| Crystal | Space group | Case | Method | Remark | Result |
|---|---|---|---|---|---|
| Be (0001)/V-terminated V3Si (111) (A15 structure) stack | - | - | ML-r2SCAN+rVV10 | this method failed a lab check | ideal work of separation 3.61 J/m^2 |
| SrHf2O5 | Immm | at 300 K | ML-r²SCAN | - | lattice thermal conductivity κ_pure of isotopically pure material 3.15 W m-1 K-1 |
| Hg0.1875Cd0.0625Mg0.75S0.875Se0.125/Al0.875Ga0.125As on Ge(110) | - | - | ML-HSE06 + spin-orbit coupling | this method failed a lab check | band offset CBM(Al0.875Ga0.125As) − CBM(Hg0.1875Cd0.0625Mg0.75S0.875Se0.125) 0.51 eV |
| CoC2H6 | P21/c | - | ML-r2SCAN+rVV10 | - | ΔE_f -0.02 eV/atom |
| LaCu2Ag2 | I4/mmm | - | ML-r²SCAN | - | estimated band-gap energy 0.00 eV |
| Ni10O9(OH)2 | P-3m1 | (0001) surface, from the bulk band edges | ML-r2SCAN+U | - | E_vac − E_VBM 3.40 eV |
| Sc2Al2Ni2AgRh | F-43m | - | ML-r²SCAN | - | ΔE_f -0.61 eV/atom |
| CaY2ZrO6 | R3 | C at the O position (C_O) | ML-r2SCAN with HSE06 band edges | further charges may be stable | (0/+1) donor level above the valence band 3.13 eV |
| Hf2Cu(001) surface | I4/mmm | - | ML-r²SCAN | - | surface energy 1.87 J/m^2 |
| Sc2InO | Cmcm | (101) surface | ML-r²SCAN | - | WF 3.54 eV |
| Bi3LaO7 | C2 | - | ML-r2SCAN+rVV10, without spin-orbit coupling, averaged at 300 K, over all directions | - | direction-averaged hole mass 2.35 m_0 |
| LiTi2CO2 | P63/mmc | - | ML-r²SCAN | - | shear modulus G 115 GPa |
| Rb3W4O4(PO4)3 | P1 | - | ML-r2SCAN+U | - | electron effective mass 4.5 m_0 |
| Rb2BrCl5 | R-3m | - | ML-r2SCAN+rVV10 | - | electron effective mass 1.07 m_0 |
| KCa(NH2)3 | P21/c | - | ML-r²SCAN | - | shear modulus G 9.2 GPa |
| Ge4Se3S | Pmn21 | Zr on Ge's site | an ML model of the study of a defect (r2SCAN, against HSE06's band edges) | further charges may be stable | ΔE_f of the defect at midgap under optimal growth conditions for its formation 2.03 eV |
| Y3Si5 on AlGaSb2(001) | - | - | ML-r2SCAN with HSE06 band edges | this method failed a lab check | n-type SBH 0.30 eV |
| Li4SiO4 | C2/c | (010) surface, from the bulk band edges | ML-r²SCAN | - | E_vac − E_VBM 5.85 eV |
| Nb2P | P1 | - | ML-r²SCAN | - | bulk modulus K 209 GPa |
| fcc indium | - | dilute Bi dopant | ML-r²SCAN | - | enthalpy of dissolution of the solute from its elemental form 0.40 eV |
| ScNi4Zn | F-43m | - | ML-r²SCAN | - | ΔE_f -0.37 eV/atom |
| K2MgGeTe4 | C2/c | (001) surface | ML-r2SCAN+rVV10 | - | surface energy 0.28 J/m^2 |
| Y0.6Si0.4N1.13 deposited on 3C-SiC | - | - | ML-r2SCAN with hybrid band edges | a learned potential made the glass; this method failed a lab check | band offset CBM(Y0.6Si0.4N1.13) − CBM(3C-SiC) 1.69 eV |
| magnesium metaphosphate | C2/c | Rh at the Mg position (Rh_Mg), Δμ at the growth limit of lowest defect ΔH_f | ML-r2SCAN with HSE06 band edges | further charges may be stable | defect formation enthalpy with the Fermi energy at midgap 0.86 eV |
| TcBi2(001) surface | Pbca | - | ML-r2SCAN+rVV10 | - | WF 4.27 eV |
| LaAuW2O8 | P-1 | absolute temperature 300 K | ML-r²SCAN | - | lattice thermal conductivity κ_pure of isotopically pure material 1.68 W m-1 K-1 |
| ErLuO3(11-20) surface | R3c | - | ML-r2SCAN+rVV10 | - | surface energy 1.84 J/m^2 |
| InAs0.0625P0.9375/In0.9375Al0.0625As0.4375P0.5625 on AlAs0.6875Sb0.3125(001) | - | - | ML-HSE06 + spin-orbit coupling | this method failed a lab check | band offset CBM(In0.9375Al0.0625As0.4375P0.5625) − CBM(InAs0.0625P0.9375) -0.10 eV |
| ScHf5O6 | C2/m | neutral O vacancy, O-rich | ML-r²SCAN | - | formation energy 5.74 eV |
| Sc3Rh2Ge4 | C2/m | - | ML-r²SCAN | - | bulk modulus K 119 GPa |
| Si2B11P | Cm | P-on-B antisite defect (P_B), Δμ at the growth limit of lowest defect ΔH_f | ML-r2SCAN+rVV10 with HSE06 band edges | further charges may be stable | defect formation enthalpy with the Fermi energy at midgap 2.16 eV |
| cubic ScSe (100)/cubic ThN (100) interface | - | - | ML-r2SCAN+rVV10 | this method failed a lab check | ideal work of separation 1.18 J/m^2 |